Crystal & Space group & Theory & Remark & Result \\
\hline
In0.9375Ga0.0625As/In0.25Al0.75Sb on GaSb(001) & - & ML-HSE06 + spin-orbit coupling & this method failed a lab check & valence-band offset (In0.9375Ga0.0625As minus In0.25Al0.75Sb) -0.37 eV \\
Li8InRh7Se16 & #215 & ML-DFT-r2SCAN & without LO-TO splitting & top zone-centre optical mode 352 cm-1 \\
La3Ga5SiO14 & #143 & ML-r²SCANh & without LO-TO splitting & top zone-centre optical mode 951 cm-1 \\
TiBeGa (0001) surface & #194 & ML-DFT-r2SCAN & - & WF 3.21 eV \\
RuAsTe (010) surface & #14 & ML-DFT-r2SCAN & - & IP 5.05 eV \\
CeRh3Ga2 & P6/mmm & ML-DFT-r2SCAN & - & bulk modulus K 157 GPa \\
a-SbNTeS (atomic ratio Sb:N:Te:S = 16:13:40:31) & - & ML-r²SCAN+rVV10 & a learned potential made the glass & ΔE_form -0.02 eV/atom \\
La6MgGa8PdO24 & Imma & ML-r²SCAN+rVV10 & - & heat of formation -2.73 eV/atom \\